# Approximate values from a learned model for known or invented materials (not calculations)

In2 Sb1 Te5 (space group P1), (10-1) surface / ML-r2SCAN+rVV10 / surface energy: 0.3 J/m²